Crystal; Symmetry; System; Theory; Remark; Result
HfV2O4; Pnma, no. 62; neutral vanadium vacancy, in the vanadium-rich limit; ML-r2SCAN+U; -; formation energy 0.9 eV
CaCu on amorphous SiO2; -; -; ML-DFT-r2SCAN; a learned potential made the glass; unrelaxed work of separation 2.3 J/m²
C3Re on amorphous ZrO2; -; -; ML-DFT-r2SCAN; a learned potential made the glass; unrelaxed work of separation 1.9 J/m²
Sn2ZnY6; P-62m, no. 189; -; ML-DFT-r2SCAN; -; shear modulus 35 GPa